Neither calculated nor measured, every value below is a machine-learned model's estimate of what the named method would find. Some random noise has been added.

[ML-estimated HSE06 hybrid DFT] The binding energy of the complex for neutral pair from neutral constituents (energy released on pairing) for the copper-tantalum pair (Cu_Be–Ta_Be) in bromellite (BeO) is 7.53 eV.
If ML-estimated HSE06 hybrid DFT is used for a Cl<sub>O</sub>-Nb<sub>i</sub> pair in bixbyite indium(III) oxide (Ia-3), the resulting association energy for neutral defects (energy cost of separating the pair) is about -0.90 eV.
System: the Fe_Zn–Mo_Zn center in zinc blende ZnSe; functional: ML-estimated HSE06 hybrid DFT; pairing energy for neutral pair from neutral constituents (> 0 is attractive): 1.10 eV.
The association energy (> 0 is attractive) for neutral pair from neutral constituents obtained with ML-estimated HSE06 hybrid DFT for an Y–Zn defect pair (Y_Ga–Zn_i) in InGaZnO4 (P2/m, atomically ordered alloy) is 0.39 eV.
Note that the ML-estimated HSE06 hybrid DFT binding energy of the complex (neutral defects, positive = bound) for the Cr$_{Ga}$–O$_{Sb}$ center in gallium antimonide (GaSb) is 1.1 eV.
Density functional theory with ML-estimated HSE06 hybrid DFT puts the binding energy of the complex for neutral defects (energy released on pairing) for Mo replacing Ga next to an interstitial Pt atom in CuAu-I ordered As2GaIn (an ordered alloy) at 1.1 eV.
The E_b (neutral pair from neutral constituents, positive = bound) for the vacancy–In complex (VGa–InGa) in zinc-blende gallium phosphide, according to ML-estimated HSE06 hybrid DFT, is 0.4 eV.
Applied to the V<sub>As</sub>-Co<sub>Al</sub> complex in B3 AlAs, ML-estimated HSE06 hybrid DFT gives the binding energy (positive if they attract) (between neutral defects) as about 1.24 eV.
If ML-estimated HSE06 hybrid DFT is used for W at an interstitial site paired with Ca on the Y site (W_{i}–Ca_{Y}) in cubic yttria, the resulting E_bind for neutral defects (positive = bound) is 4.4 eV.
Turning to interstitial H next to interstitial Ru in Si2N2O (Cmc21), the ML-estimated HSE06 hybrid DFT binding energy of the complex (isolated defects minus complex) for neutral pair from neutral constituents amounts to 2.9 eV.
With exchange and correlation described by ML-estimated HSE06 hybrid DFT, the pairing energy (neutral pair from neutral constituents, > 0 is attractive) for the Re$_{\mathrm{Mg}}$-Br$_{\mathrm{O}}$ associate in MgO is 1.9 eV.
At the ML-estimated HSE06 hybrid DFT level, the association energy for neutral pair from neutral constituents (positive = bound) for a Fe_i-Cr_i pair in sinoite (Si2N2O) is 2.9 eV.
The ML-estimated HSE06 hybrid DFT value of the binding energy (positive if they attract) (between neutral defects) for the $\mathrm{Na_{i}}$–$\mathrm{C_{i}}$ center in HfO$_2$ (Pca2$_1$) is 3.3 eV.
With exchange and correlation described by ML-estimated HSE06 hybrid DFT, the pair binding energy for an added B atom on top of the layer as a nearest neighbour of one Ta atom adsorbed on the sheet in single-layer MoTe₂ (remark: all defects neutral) is -0.1 eV.
The entry for C at an interstitial site paired with Li at an interstitial site (C_i–Li_i) in m-hafnium oxide records the ML-estimated HSE06 hybrid DFT E_b (neutral defects, positive means attraction) as about 2.25 eV.
According to ML-estimated HSE06 hybrid DFT, the E_b (neutral pair from neutral constituents, positive if bound) for Cl_i-H_i in zinc blende ZnTe equals about 2.8 eV.
Question: For a pair made of a Ca dopant on a Mo site and Ag in an interstitial position in molybdenite (molybdenum disulphide) (P6₃/mmc, No. 194), what is the binding energy of the complex (neutral defects, energy released on pairing) in ML-estimated HSE06 hybrid DFT? Answer: about 1.6 eV.
